Machine-learning estimates, not calculations

We ran surrogate HSE06 on zinc replacing carbon adjacent to vanadium at an interstitial site in 4H-SiC and found that its association energy (neutral defects, positive means attraction) is 3.86 eV.

When In on Zr's site next to Si on O's site in monoclinic ZrO2 (space group P21/c) is calculated with ML-HSE06, the association energy (In_Zr (q = -1) + Si_O (q = 0) ⇌ (In_Zr-Si_O) (q = -1), positive means attraction) is 0.63 eV.

When Ga migration by the interstitial mechanism in ZnTe (space group F-43m) (zinc-blende, charge +3) is calculated with ML-predicted r²SCAN, the migration barrier is 1.15 eV.

When F migration by the interstitial mechanism in GaN (space group P63mc) (wurtzite, charge +1) is calculated with ML-r²SCAN, the migration barrier is 1.69 eV.

When the sulfur–tellurium complex (S_O–Te_O) in corundum (Al2O3) is calculated with ML-estimated HSE06 (remark: shallow levels aren't counted), the (2+/+) thermodynamic transition level above the valence band edge is 2.26 eV.

We ran ML-HSE06 on the lutetium–selenium complex (Lu_Hf–Se_O) in monoclinic HfO2 (space group P21/c, No. 14) (remark: shallow levels aren't counted) and found that its (7+/5+) thermodynamic transition level above the valence band edge is 0.49 eV.

When V_Be-mediated Ge_Be diffusion in wurtzite BeO (q = -2) is calculated with ML-predicted r²SCAN, the migration barrier is 2.24 eV.

We ran surrogate r²SCAN on carbon hopping between interstitial positions in diamond-cubic Si (q = +2) and found that its migration barrier is 0.82 eV.

When the gallium–hydrogen complex (Ga_Si–H_i) in alpha-quartz SiO2 is calculated with surrogate HSE06, the association energy (Ga_Si (q = -1) + H_i (q = -1) ⇌ (Ga_Si-H_i) (q = -2), positive means attraction) is -0.81 eV.

We ran ML-estimated r²SCAN on chromium hopping between interstitial positions in diamond-cubic Ge (q = 0) and found that its migration barrier is 0.6 eV.

When the phosphorus–potassium complex (P_Si–K_i) in β-Si3N4 is calculated with ML-estimated HSE06 (remark: shallow levels aren't counted), the (0/2-) thermodynamic transition level above the valence band edge is 4.37 eV.

When the molybdenum–tantalum complex (Mo_W–Ta_W) in 2H-WS2 is calculated with surrogate HSE06, the association energy (Mo_W (q = 0) + Ta_W (q = -1) ⇌ (Mo_W-Ta_W) (q = -1), positive means attraction) is -0.16 eV.

We ran estimated HSE06 on N on O's site next to Ti on Zr's site in ZrSiO4 (space group I41/amd) (remark: shallow levels aren't counted) and found that its (+/0) thermodynamic transition level above the valence band edge is 1.66 eV.

We ran ML-HSE06 on Ba on B's site next to Zn on B's site in h-BN (space group P63/mmc) and found that its association energy (Fermi energy at the conduction band edge, positive means attraction) is -0.44 eV.

When Ca on Zn's site next to P on In's site in InGaZnO4 (space group P2/m) (an ordered alloy) is calculated with ML-estimated HSE06 (remark: shallow levels aren't counted), the (2+/0) thermodynamic transition level above the valence band edge is 2.78 eV.

When the nickel–oxygen complex (Ni_C–O_C) in cubic diamond (C) is calculated with ML-predicted HSE06, the association energy (Ni_C (q = 0) + O_C (q = +1) ⇌ (Ni_C-O_C) (q = +1), positive means attraction) is 3.88 eV.

When the silicon–lithium complex (Si_Zr–Li_i) in HfZrO4 (space group Pc, No. 7) (ordered mixed crystal) is calculated with estimated HSE06, the association energy (neutral defects, positive means attraction) is 1.14 eV.

When the silver–zinc complex (Ag_Ga–Zn_Ga) in β-Ga2O3 is calculated with ML-predicted HSE06 (remark: shallow levels aren't counted), the (-/2-) thermodynamic transition level above the valence band edge is 1.93 eV.

We ran estimated HSE06 on the silver–copper complex (Ag_Si–Cu_Si) in sinoite (Si2N2O) (remark: shallow levels aren't counted) and found that its (0/-) thermodynamic transition level below the conduction band edge is 5.42 eV.

When W migration by the interstitial mechanism in In2O3 (space group Ia-3) (bixbyite, charge +3) is calculated with ML-estimated r²SCAN, the migration barrier is 1.66 eV.

When the arsenic–copper complex (As_O–Cu_i) in cubic Sc2O3 is calculated with surrogate HSE06 (remark: shallow levels aren't counted), the (3+/2+) thermodynamic transition level above the valence band edge is 1.94 eV.

When Hf on Ge's site next to Sn on Ge's site in rutile GeO2 (space group P42/mnm) is calculated with ML-HSE06, the association energy (Hf_Ge (q = 0) + Sn_Ge (q = 0) ⇌ (Hf_Ge-Sn_Ge) (q = 0), positive means attraction) is -0.02 eV.